Rough figures, taken from calculations and perturbed at random

monoclinic HfO2, tantalum substituting for hafnium beside lutetium at a hafnium site / approximate HSE06 / transition level above valence band (-1/-2) 5.49 eV